According to an ML model of a dielectric-dependent hybrid+SOC, the NaTaO<sub>3</sub>–SrSnO<sub>3</sub> heterointerface on BaGeO<sub>3</sub>(001) (remark: this method failed a lab check) has a ΔE<sub>v</sub> (NaTaO<sub>3</sub> relative to SrSnO<sub>3</sub>) of 0.42 eV.

According to an ML model of a dielectric-dependent hybrid+SOC, β-Al1.5In0.25Ga0.25O3/β-Al1.25In0.25Ga0.5O3 on β-Al0.75In0.5Ga0.75O3(010) (remark: this method failed a lab check) has a ΔE<sub>v</sub> (β-Al<sub>1.5</sub>In<sub>0.25</sub>Ga<sub>0.25</sub>O<sub>3</sub> relative to β-Al<sub>1.25</sub>In<sub>0.25</sub>Ga<sub>0.5</sub>O<sub>3</sub>) of -0.06 eV.

At the ML model of a dielectric-dependent hybrid+SOC level, the β-Al<sub>x</sub>In<sub>1−x</sub>GaO<sub>3</sub> (x = 0.75)–β-Al<sub>1.25</sub>In<sub>0.25</sub>Ga<sub>0.5</sub>O<sub>3</sub> heterointerface on β-AlGaO<sub>3</sub>(001) (remark: this method failed a lab check) shows a ΔE<sub>v</sub> (β-Al<sub>0.75</sub>In<sub>0.25</sub>GaO<sub>3</sub> relative to β-Al<sub>1.25</sub>In<sub>0.25</sub>Ga<sub>0.5</sub>O<sub>3</sub>) of 0.19 eV.

According to an ML model of a dielectric-dependent hybrid+SOC, NaNbO3/La0.5Bi0.5GaO3 on K0.5Ag0.5TaO3(001) (remark: this method failed a lab check) has a ΔE<sub>v</sub> (NaNbO<sub>3</sub> relative to La<sub>0.5</sub>Bi<sub>0.5</sub>GaO<sub>3</sub>) of -0.51 eV.

At the ML model of a dielectric-dependent hybrid+SOC level, the β-(Al<sub>x</sub>Ga<sub>1−x</sub>)<sub>2</sub>O<sub>3</sub> (x = 0.25)–β-Al<sub>1.25</sub>In<sub>0.5</sub>Ga<sub>0.25</sub>O<sub>3</sub> heterointerface on β-Al<sub>1.25</sub>In<sub>0.5</sub>Ga<sub>0.25</sub>O<sub>3</sub>(−201) (remark: this method failed a lab check) shows a ΔE<sub>v</sub> (β-Al<sub>0.5</sub>Ga<sub>1.5</sub>O<sub>3</sub> relative to β-Al<sub>1.25</sub>In<sub>0.5</sub>Ga<sub>0.25</sub>O<sub>3</sub>) of -0.05 eV.

According to an ML model of a dielectric-dependent hybrid+SOC, the SrZr<sub>x</sub>Hf<sub>1−x</sub>O<sub>3</sub> (x = 0.25)–CaSnO<sub>3</sub> heterointerface on BaSnO<sub>3</sub>(001) (remark: this method failed a lab check) has a ΔE<sub>v</sub> (SrZr<sub>0.25</sub>Hf<sub>0.75</sub>O<sub>3</sub> relative to CaSnO<sub>3</sub>) of 0.13 eV.

At the ML model of a dielectric-dependent hybrid+SOC level, SrZr0.25Hf0.75O3/PbHf0.25Ti0.75O3 on GdScO3(001) (remark: this method failed a lab check) shows a ΔE<sub>v</sub> (SrZr<sub>0.25</sub>Hf<sub>0.75</sub>O<sub>3</sub> relative to PbHf<sub>0.25</sub>Ti<sub>0.75</sub>O<sub>3</sub>) of -1.43 eV.

According to an ML model of a dielectric-dependent hybrid+SOC, the β-Al<sub>0.25</sub>In<sub>0.25</sub>Ga<sub>1.5</sub>O<sub>3</sub>–β-AlGaO<sub>3</sub> heterointerface on β-Al<sub>0.5</sub>Ga<sub>1.5</sub>O<sub>3</sub>(010) (remark: this method failed a lab check) has a ΔE<sub>v</sub> (β-Al<sub>0.25</sub>In<sub>0.25</sub>Ga<sub>1.5</sub>O<sub>3</sub> relative to β-AlGaO<sub>3</sub>) of 0.04 eV.

At the ML model of a dielectric-dependent hybrid+SOC level, the β-Al<sub>0.25</sub>In<sub>0.25</sub>Ga<sub>1.5</sub>O<sub>3</sub>–β-AlGaO<sub>3</sub> heterointerface on β-Ga<sub>2</sub>O<sub>3</sub>(010) (remark: this method failed a lab check) shows a ΔE<sub>v</sub> (β-Al<sub>0.25</sub>In<sub>0.25</sub>Ga<sub>1.5</sub>O<sub>3</sub> relative to β-AlGaO<sub>3</sub>) of 0.02 eV.

At the ML model of a dielectric-dependent hybrid+SOC level, β-Al1.5In0.5O3/β-Al0.25In0.25Ga1.5O3 on β-Ga2O3(−201) (remark: this method failed a lab check) shows a ΔE<sub>v</sub> (β-Al<sub>1.5</sub>In<sub>0.5</sub>O<sub>3</sub> relative to β-Al<sub>0.25</sub>In<sub>0.25</sub>Ga<sub>1.5</sub>O<sub>3</sub>) of -0.18 eV.

At the ML model of a dielectric-dependent hybrid+SOC level, the PbSnO<sub>3</sub>–PbHf<sub>x</sub>Ti<sub>1−x</sub>O<sub>3</sub> (x = 0.75) heterointerface on PbSnO<sub>3</sub>(001) (remark: this method failed a lab check) shows a ΔE<sub>v</sub> (PbSnO<sub>3</sub> relative to PbHf<sub>0.75</sub>Ti<sub>0.25</sub>O<sub>3</sub>) of -0.28 eV.

According to an ML model of a dielectric-dependent hybrid+SOC, the KTaO<sub>3</sub>–Sr<sub>x</sub>Pb<sub>1−x</sub>HfO<sub>3</sub> (x = 0.5) heterointerface on SrTiO<sub>3</sub>(001) (remark: this method failed a lab check) has a ΔE<sub>v</sub> (KTaO<sub>3</sub> relative to Sr<sub>0.5</sub>Pb<sub>0.5</sub>HfO<sub>3</sub>) of -1.17 eV.

According to an ML model of a dielectric-dependent hybrid+SOC, the β-Al<sub>x</sub>In<sub>1−x</sub>GaO<sub>3</sub> (x = 0.75)–β-(Al<sub>x</sub>Ga<sub>1−x</sub>)<sub>2</sub>O<sub>3</sub> (x = 0.75) heterointerface on β-Al<sub>0.5</sub>Sc<sub>1.5</sub>O<sub>3</sub>(010) (remark: this method failed a lab check) has a ΔE<sub>v</sub> (β-Al<sub>0.75</sub>In<sub>0.25</sub>GaO<sub>3</sub> relative to β-Al<sub>1.5</sub>Ga<sub>0.5</sub>O<sub>3</sub>) of 0.23 eV.

At the ML model of a dielectric-dependent hybrid+SOC level, NaSbO3/PbHfO3 on NdGaO3(001) (remark: this method failed a lab check) shows a ΔE<sub>v</sub> (NaSbO<sub>3</sub> relative to PbHfO<sub>3</sub>) of -1.82 eV.

According to an ML model of a dielectric-dependent hybrid+SOC, the KTa<sub>x</sub>Nb<sub>1−x</sub>O<sub>3</sub> (x = 0.5)–Ba<sub>x</sub>Sr<sub>1−x</sub>TiO<sub>3</sub> (x = 0.5) heterointerface on Ba<sub>0.5</sub>Sr<sub>0.5</sub>TiO<sub>3</sub>(001) (remark: this method failed a lab check) has a ΔE<sub>v</sub> (KTa<sub>0.5</sub>Nb<sub>0.5</sub>O<sub>3</sub> relative to Ba<sub>0.5</sub>Sr<sub>0.5</sub>TiO<sub>3</sub>) of -0.35 eV.

According to an ML model of a dielectric-dependent hybrid+SOC, the Ba<sub>0.5</sub>Sr<sub>0.5</sub>Sn<sub>0.5</sub>Ge<sub>0.5</sub>O<sub>3</sub>–NaSbO<sub>3</sub> heterointerface on Ba<sub>0.5</sub>Sr<sub>0.5</sub>TiO<sub>3</sub>(001) (remark: this method failed a lab check) has a ΔE<sub>v</sub> (Ba<sub>0.5</sub>Sr<sub>0.5</sub>Sn<sub>0.5</sub>Ge<sub>0.5</sub>O<sub>3</sub> relative to NaSbO<sub>3</sub>) of 0.51 eV.

According to an ML model of a dielectric-dependent hybrid+SOC, the LaSc<sub>x</sub>Y<sub>1−x</sub>O<sub>3</sub> (x = 0.75)–SrZr<sub>x</sub>Ge<sub>1−x</sub>O<sub>3</sub> (x = 0.25) heterointerface on CaSnO<sub>3</sub>(001) (remark: this method failed a lab check) has a ΔE<sub>v</sub> (LaSc<sub>0.75</sub>Y<sub>0.25</sub>O<sub>3</sub> relative to SrZr<sub>0.25</sub>Ge<sub>0.75</sub>O<sub>3</sub>) of 0.13 eV.

At the ML model of a dielectric-dependent hybrid+SOC level, the NaSbO<sub>3</sub>–KTa<sub>x</sub>Nb<sub>1−x</sub>O<sub>3</sub> (x = 0.5) heterointerface on BaZrO<sub>3</sub>(001) (remark: this method failed a lab check) shows a ΔE<sub>v</sub> (NaSbO<sub>3</sub> relative to KTa<sub>0.5</sub>Nb<sub>0.5</sub>O<sub>3</sub>) of -0.32 eV.

At the ML model of a dielectric-dependent hybrid+SOC level, the PbTiO<sub>3</sub>–LaAlO<sub>3</sub> heterointerface on SrTiO<sub>3</sub>(001) (remark: this method failed a lab check) shows a ΔE<sub>v</sub> (PbTiO<sub>3</sub> relative to LaAlO<sub>3</sub>) of 1.17 eV.

At the ML model of a dielectric-dependent hybrid+SOC level, the NaTaO<sub>3</sub>–LaAl<sub>x</sub>In<sub>1−x</sub>O<sub>3</sub> (x = 0.5) heterointerface on SrZr<sub>0.5</sub>Sn<sub>0.5</sub>O<sub>3</sub>(001) (remark: this method failed a lab check) shows a ΔE<sub>v</sub> (NaTaO<sub>3</sub> relative to LaAl<sub>0.5</sub>In<sub>0.5</sub>O<sub>3</sub>) of 0.10 eV.

At the ML model of a dielectric-dependent hybrid+SOC level, the PbSnO<sub>3</sub>–AgTaO<sub>3</sub> heterointerface on KTa<sub>0.5</sub>Sb<sub>0.5</sub>O<sub>3</sub>(001) (remark: this method failed a lab check) shows a ΔE<sub>v</sub> (PbSnO<sub>3</sub> relative to AgTaO<sub>3</sub>) of -0.06 eV.

At the ML model of a dielectric-dependent hybrid+SOC level, β-Al0.25In0.25Ga1.5O3/β-Al1.5In0.25Ga0.25O3 on β-Al0.25Ga1.75O3(001) (remark: this method failed a lab check) shows a ΔE<sub>v</sub> (β-Al<sub>0.25</sub>In<sub>0.25</sub>Ga<sub>1.5</sub>O<sub>3</sub> relative to β-Al<sub>1.5</sub>In<sub>0.25</sub>Ga<sub>0.25</sub>O<sub>3</sub>) of 0.32 eV.

According to an ML model of a dielectric-dependent hybrid+SOC, the KNbO<sub>3</sub>–Ba<sub>0.5</sub>Sr<sub>0.5</sub>Hf<sub>0.25</sub>Ti<sub>0.75</sub>O<sub>3</sub> heterointerface on NdGaO<sub>3</sub>(001) (remark: this method failed a lab check) has a ΔE<sub>v</sub> (KNbO<sub>3</sub> relative to Ba<sub>0.5</sub>Sr<sub>0.5</sub>Hf<sub>0.25</sub>Ti<sub>0.75</sub>O<sub>3</sub>) of -0.11 eV.

According to an ML model of a dielectric-dependent hybrid+SOC, the LaAl<sub>x</sub>Sc<sub>1−x</sub>O<sub>3</sub> (x = 0.5)–K<sub>x</sub>Na<sub>1−x</sub>TaO<sub>3</sub> (x = 0.5) heterointerface on AgNbO<sub>3</sub>(001) (remark: this method failed a lab check) has a ΔE<sub>v</sub> (LaAl<sub>0.5</sub>Sc<sub>0.5</sub>O<sub>3</sub> relative to K<sub>0.5</sub>Na<sub>0.5</sub>TaO<sub>3</sub>) of 0.13 eV.